# Output of a DFT surrogate for possibly hypothetical materials (not simulated directly)

ML-r2SCAN+U run on Mn3TeO6 (#146), T/K = 300 finished: κ_L (isotopically pure) = 5.4 W/mK
ML-r2SCAN+rVV10 run on monolayer WSSe (Se side down) contacted by Cu3Au(111) finished: work of adhesion W_adh for rigid separation = 0.65 J/m^2
ML-r2SCAN+rVV10 run on Fm-3m KH(110)/P63/m LaBr3(10-11) stack (remark: this method failed a lab check) finished: work of separation per unit area = 0.36 J/m^2
ML-r2SCAN meta-GGA run on Li4MoO5 (#2) finished: electronic dielectric permittivity ε_el (r2SCAN meta-GGA) = 3.98
ML-r2SCAN meta-GGA run on LiSc3As2TeSe (R3m) finished: modulus of rigidity (G) = 38.1 GPa
ML-r2SCAN+rVV10 with HSE06 band edges run on Fm-3m Cu(100)/P21/m HfS3(001) (remark: this method failed a lab check) finished: barrier height Φ_Bn = 0.26 eV
ML-r2SCAN+U and HSE06 run on ZnVO(PO4) (#15) finished: high-frequency dielectric constant ε_∞ = 3.62
ML-G0W0 with spin-orbit coupling run on Be2SnSiAs4 (#82) finished: estimated E_g = 1.43 eV
ML-r2SCAN meta-GGA run on ScFe4Ga (F-43m), Sc and Ga on each other's sites, charge: 0 finished: energy cost of swapping two nearby atoms = 0.31 eV
ML-r2SCAN with HSE06 band edges run on c-BN(110) covered by HfN (remark: this method failed a lab check) finished: barrier height Φ_Bn = 3.15 eV
ML-r2SCAN+rVV10 run on monolayer PtS2 contacted by ZrN(100) finished: work of adhesion W_adh for rigid separation = 2.12 J/m^2
ML-r2SCAN+rVV10 run on a-(ZrO2)0.8(MgO)0.2 (remark: a learned potential made the glass) finished: mass density (ρ) = 5.16 g/cm3
ML-r2SCAN meta-GGA run on Au5InSi (P4/mmm) finished: intrinsic resistivity at 300 K = 12.2 μΩ cm
ML-r2SCAN meta-GGA run on zircon-type SmCrO4, (100) slab finished: γ_surf = 0.57 J/m^2
ML-r2SCAN, quasi-harmonic to first order run on C14H12BrNO4 (C2) finished: average linear CTE at 300 K (r2SCAN) = 21.7 10⁻⁶/K
ML-r2SCAN meta-GGA run on Li4Al3Cd3GaHg3Te14 (#4) finished: bulk modulus B_0 = 32.9 GPa
ML-r2SCAN+rVV10 run on R-3 MgPdF6(0001) on F-43m InSb(111)A (remark: this method failed a lab check) finished: work of separation per unit area = 3.03 J/m^2
ML-r2SCAN with hybrid band edges run on amorphous Cd0.8Zr0.2O1.2/monolayer WS2 stack (remark: a learned potential made the glass; this method failed a lab check) finished: electron injection barrier = -0.10 eV
ML-r2SCAN+rVV10 run on amorphous Hf54Pb46 oxide (remark: a learned potential made the glass) finished: mass density (ρ) = 8.81 g/cm3
an ML model of a dielectric-dependent hybrid + spin-orbit coupling run on KTaxNb1−xO3 (x = 0.75)/BaxSr1−xZrO3 (x = 0.5) heterostructure on a (001) BiAl0.75Ga0.25O3 substrate (remark: this method failed a lab check) finished: conduction band step from KTa0.75Nb0.25O3 to Ba0.5Sr0.5ZrO3 = 1.82 eV
ML-HSE06 hybrid DFT run on a-Ge21Sb20S59 (remark: a learned potential made the glass) finished: estimated band gap (tail states excluded) = 2.48 eV
ML-r2SCAN meta-GGA run on Ag2Cr2SiS6 (#12) finished: valence-band hole effective mass = 1.58 m_0
ML-HSE06 hybrid DFT run on ZrAsO4 (#8) finished: estimated E_g = 5.36 eV
ML-r2SCAN+rVV10 run on AlAs8Au7C8 (#38) finished: bulk modulus B_0 = 78 GPa
ML-r2SCAN meta-GGA run on AlN(000-1) covered by TiTe finished: interface energy E_int = 1.35 J/m^2
ML-r2SCAN+rVV10 run on K6HI2Cl3 (#139) finished: electron effective mass m* = 0.77 m_0
ML-r2SCAN meta-GGA run on Ho2O2S (#164), (0001) slab (remark: 4f levels left out) finished: E_vac − E_VBM = 5.53 eV
ML-r2SCAN+D3 run on a-Si16Sb24Te60 (remark: a learned potential made the glass) finished: estimated band gap (tail states excluded) = 1.18 eV
ML-HSE06 + spin-orbit coupling run on GaAs1−xSbx (x = 0.6875)/In0.9375Ga0.0625As0.5P0.5 heterostructure on a (110) In0.5625Al0.4375As substrate (remark: this method failed a lab check) finished: conduction band step from GaAs0.3125Sb0.6875 to In0.9375Ga0.0625As0.5P0.5 = -0.48 eV
ML-r2SCAN+rVV10 run on C30H24N4O2 (P1) finished: valence-band hole effective mass = 7.8 m_0
ML-HSE06 hybrid DFT run on Sr8ZrTi8O26 (#2) finished: estimated E_g = 3.54 eV
ML-r2SCAN+rVV10 run on Sb(0001)/YTaO4(−111) stack (remark: this method failed a lab check) finished: interface separation energy = 0.33 J/m^2